Approximate values from a learned model (not calculations):

According to ML-r2SCAN shifted to the HSE06 gap, Ag1 Li2 Pa1 S4 [P2/m] has a direct absorption onset at α = 1 μm⁻¹ of 1.75 eV.
At the ML-r2SCAN+U level, C5H11MnNO6 [P2] shows a lowest energy among non-FM spin configurations, referenced to FM of -3 meV per magnetic atom.
At the ML-r2SCAN+rVV10 level, Bi1 Sb5 Sr6 [C2/m] shows a bulk modulus divided by modulus of rigidity of 1.57.
At the ML-GW (G₀W₀@r2SCAN) level, Cu1 Se3 Si1 Zn1 [Cm] shows an estimated energy gap including spin-orbit interaction of 1.69 eV.